A fitted model's guesses

- monoclinic Al4SnSe7 (space group Pc): ML-r²SCAN+rVV10 shifted to the HSE06 gap birefringence at 589 nm 0.080
- C17H11IP6 (space group Cc): ML-r²SCAN+rVV10 shifted to the HSE06 gap birefringence at 589 nm 0.27
- orthorhombic Sr(VO)2(AsO4)2 (space group Fdd2): ML-r²SCAN+U shifted to the HSE06 gap birefringence at 589 nm 0.155
- YSc3Se4S4 (space group P-3m1): ML-r²SCAN shifted to the HSE06 gap birefringence at 589 nm 0.39
- monoclinic Lu2CuTiO6 (space group P21/c): ML-r²SCAN shifted to the HSE06 gap birefringence at 589 nm 0.126
- orthorhombic KSbO(PO4) (space group Pna21): ML-r²SCAN+U shifted to the HSE06 gap birefringence at 589 nm 0.085
- rhombohedral Rb2ZrW3O12 (space group R-3m): ML-r²SCAN shifted to the HSE06 gap birefringence at 589 nm 0.070
- RbAlH2 (space group Cmcm): ML-r²SCAN shifted to the HSE06 gap birefringence at 589 nm 1.51
- Li2TiMo2O6 (space group P-42m): ML-r²SCAN+U shifted to the HSE06 gap birefringence at 589 nm 0.44
- orthorhombic Tl3Cl2Br (space group Immm): ML-r²SCAN+rVV10 shifted to the HSE06 gap birefringence at 589 nm 0.0051
- tetragonal RbMg4P3 (space group P4/mmm): ML-r²SCAN+rVV10 shifted to the HSE06 gap birefringence at 589 nm 0.049
- SeI2 (space group R3m): ML-r²SCAN+rVV10 shifted to the HSE06 gap birefringence at 589 nm 1.24
- rhombohedral Na4Li4Pb8Cl21F3 (space group R3): ML-r²SCAN+rVV10 shifted to the HSE06 gap birefringence at 589 nm 0.027
- RbBCl3 (space group Pnnm): ML-r²SCAN+rVV10 shifted to the HSE06 gap birefringence at 589 nm 0.052
- monoclinic K2BeGe4O10 (space group P21/c): ML-r²SCAN shifted to the HSE06 gap birefringence at 589 nm 0.0167
- rhombohedral K6CaF8 (space group R-3): ML-r²SCAN shifted to the HSE06 gap with spin–orbit coupling birefringence at 589 nm 0.0016
- tetragonal YbYO3 (space group P41): ML-r²SCAN shifted to the HSE06 gap birefringence at 589 nm 0.0081
- orthorhombic Rb2PbO3 (space group Cmc21): ML-r²SCAN shifted to the HSE06 gap birefringence at 589 nm 0.130
- TlAgSnBr4 (space group P4/mbm): ML-r²SCAN+rVV10 shifted to the HSE06 gap birefringence at 589 nm 0.101
- trigonal FrLiTeH6 (space group P312): ML-r²SCAN shifted to the HSE06 gap birefringence at 589 nm 0.038
- monoclinic UTe2Cl2 (space group C2/m): ML-r²SCAN+rVV10 shifted to the HSE06 gap birefringence at 589 nm 0.89
- monoclinic S2I3N3O20 (space group C2): ML-r²SCAN+rVV10 shifted to the HSE06 gap birefringence at 589 nm 0.237
- orthorhombic Lu2CrSbSe4 (space group Pmmm): ML-r²SCAN shifted to the HSE06 gap birefringence at 589 nm 0.61
- rhombohedral K3MgP3S10 (space group R3): ML-r²SCAN+rVV10 shifted to the HSE06 gap birefringence at 589 nm 0.118
- monoclinic FrHIBr (space group Pm): ML-r²SCAN+rVV10 shifted to the HSE06 gap birefringence at 589 nm 0.196
- C18H16CrN6O2S2 (space group P-1): ML-r²SCAN+rVV10 shifted to the HSE06 gap birefringence at 589 nm 0.44
- monoclinic P3H9Cl2N5 (space group P21/m): ML-r²SCAN+rVV10 shifted to the HSE06 gap birefringence at 589 nm 0.098
- BaCaNpF (space group R-3m): ML-r²SCAN shifted to the HSE06 gap with spin–orbit coupling birefringence at 589 nm 0.41
- monoclinic Ag3Y2TcO6 (space group C2/m): ML-r²SCAN shifted to the HSE06 gap birefringence at 589 nm 0.36
- rhombohedral NaUAuO5 (space group R-3c): ML-r²SCAN shifted to the HSE06 gap birefringence at 589 nm 0.230
- rhombohedral ZnCrNb(PO4)3 (space group R3c): ML-r²SCAN+U shifted to the HSE06 gap birefringence at 589 nm 0.035
- C4H3N2O3PZn (space group P21/c): ML-r²SCAN+rVV10 shifted to the HSE06 gap birefringence at 589 nm 0.252